Machine-learning estimates, not calculations

compound  symmetry  system  method  result
2H-molybdenum(IV) sulfide  -  Re incorporated on the Mo sublattice adjacent to La incorporated on the Mo sublattice  ML-predicted HSE  pair binding energy (La_Mo^-1 + Re_Mo^0 -> (La_Mo-Re_Mo)^-1, energy released on pairing) 0.11 eV
diamond cubic silicon  Fd-3m, no. 227  Mn at an interstitial site adjacent to C at an interstitial site  ML-predicted HSE  pair binding energy (C_i^0 + Mn_i^+1 -> (C_i-Mn_i)^+1, energy released on pairing) 2.13 eV
InGaZnO4 (IGZO)  P2/m, no. 10  Mg incorporated on the Ga sublattice adjacent to Fe incorporated on the In sublattice, alloy with ordered site occupancy  ML-estimated HSE  pair binding energy (Fe_In^+1 + Mg_Ga^0 -> (Fe_In-Mg_Ga)^+1, energy released on pairing) 0.41 eV
sapphire (aluminium oxide)  -  Fe incorporated on the Al sublattice adjacent to B incorporated on the Al sublattice  estimated HSE  pair binding energy (neutral pair from neutral constituents, energy released on pairing) 0.32 eV
zincblende gallium antimonide  -  Mo incorporated on the Ga sublattice adjacent to As incorporated on the Sb sublattice  surrogate HSE  pair binding energy (Fermi energy at the conduction band edge, energy released on pairing) 0.21 eV
2H-tungsten diselenide  -  Ta incorporated on the W sublattice adjacent to Si incorporated on the W sublattice  ML-estimated HSE  pair binding energy (Fermi energy at the conduction band edge, energy released on pairing) -0.89 eV
quartz (silicon dioxide)  P3221, no. 154  Be at an interstitial site adjacent to C incorporated on the O sublattice  ML-HSE  pair binding energy (C_O^-2 + Be_i^0 -> (C_O-Be_i)^-2, energy released on pairing) 1.14 eV
periclase (magnesia)  -  Te incorporated on the O sublattice adjacent to Ca incorporated on the Mg sublattice  ML-estimated HSE  pair binding energy (Fermi energy at the valence band edge, energy released on pairing) 0.39 eV
4H-silicon carbide  P63mc, no. 186  H at an interstitial site adjacent to Co incorporated on the C sublattice  estimated HSE  pair binding energy (neutral pair from neutral constituents, energy released on pairing) 2.47 eV
monoclinic gallia  -  N at an interstitial site adjacent to Sn incorporated on the Ga sublattice  ML-predicted HSE  pair binding energy (Sn_Ga^+1 + N_i^-1 -> (Sn_Ga-N_i)^0, energy released on pairing) 0.62 eV
monoclinic HfO2  P21/c  Li on Hf's site next to Sn on Hf's site  estimated HSE  pair binding energy (neutral pair from neutral constituents, energy released on pairing) 0.25 eV
cubic yttrium(III) oxide  Ia-3, no. 206  Lu incorporated on the Y sublattice adjacent to Cd incorporated on the Y sublattice  ML-HSE  pair binding energy (Cd_Y^0 + Lu_Y^0 -> (Cd_Y-Lu_Y)^0, energy released on pairing) 0.14 eV
bixbyite In2O3  Ia-3  N on O's site next to Sr on In's site  ML-estimated HSE  pair binding energy (neutral pair from neutral constituents, energy released on pairing) 1.41 eV
diamond-cubic germanium  -  vanadium at an interstitial site adjacent to substitutional Si  estimated HSE  pair binding energy (neutral pair from neutral constituents, energy released on pairing) 0.13 eV
zincblende aluminum arsenide  F-43m, no. 216  Sn incorporated on the Al sublattice adjacent to Si incorporated on the As sublattice  surrogate HSE  pair binding energy (neutral pair from neutral constituents, energy released on pairing) 2.76 eV
wurtzite gallium(III) nitride  P63mc, no. 186  Ta incorporated on the Ga sublattice adjacent to Si incorporated on the N sublattice  ML-estimated HSE  pair binding energy (Si_N^-1 + Ta_Ga^+2 -> (Si_N-Ta_Ga)^+1, energy released on pairing) 1.46 eV
hexagonal La2O3  P-3m1  F on O's site next to Se on O's site  ML-estimated HSE  pair binding energy (F_O^+1 + Se_O^0 -> (F_O-Se_O)^+1, energy released on pairing) 0.22 eV
tungstenite (tungsten disulphide)  P63/mmc, no. 194  Re incorporated on the W sublattice adjacent to Ca incorporated on the W sublattice  ML-HSE  pair binding energy (Fermi energy at the conduction band edge, energy released on pairing) 0.6 eV
Si2N2O (disilicon dinitride oxide)  Cmc21, no. 36  Ta incorporated on the Si sublattice adjacent to C incorporated on the N sublattice  ML-predicted HSE  pair binding energy (neutral pair from neutral constituents, energy released on pairing) 3 eV
wurtzite AlN  P63mc  Ge on Al's site next to Ta on Al's site  ML-HSE  pair binding energy (neutral pair from neutral constituents, energy released on pairing) 1.68 eV
zincblende Si0.5Ge0.5  F-43m, no. 216  H at an interstitial site adjacent to Bi incorporated on the Si sublattice, alloy with ordered site occupancy  estimated HSE  pair binding energy (Fermi energy at the valence band edge, energy released on pairing) -0.23 eV
ordered Hf0.5Zr0.5O2  Pc, no. 7  Ge incorporated on the Hf sublattice adjacent to F incorporated on the O sublattice, alloy with ordered site occupancy  ML-estimated HSE  pair binding energy (Fermi energy at the conduction band edge, energy released on pairing) 0.15 eV
tetragonal strontium titanium oxide  -  Sn incorporated on the Sr sublattice adjacent to Al incorporated on the Sr sublattice  ML-HSE  pair binding energy (neutral pair from neutral constituents, energy released on pairing) 0.11 eV
monoclinic zirconium oxide  P21/c, no. 14  Y incorporated on the Zr sublattice adjacent to Sb incorporated on the Zr sublattice  estimated HSE  pair binding energy (Sb_Zr^-1 + Y_Zr^-1 -> (Sb_Zr-Y_Zr)^-2, energy released on pairing) -0.09 eV